Machine-learning estimates, not calculations

[ML-r2SCAN+rVV10] tetragonal TiAl(001)/cubic LaNi2(111) stack: work of separation (WoS) = 2.66 J/m²
[ML-r2SCAN+rVV10] Fd-3m LiGa(111) on P63/mmc Sr(0001): work of separation (WoS) = 1.15 J/m²
[ML-r2SCAN+rVV10] cubic Nb3Pt(111)/hexagonal Sr(10-10) stack: work of separation (WoS) = 2.31 J/m²
[ML-r2SCAN+rVV10] Fd-3m YNi2(100) on I-42d SiO2(001) (remark: this method failed a lab check: work of separation): work of separation (WoS) = 4.29 J/m²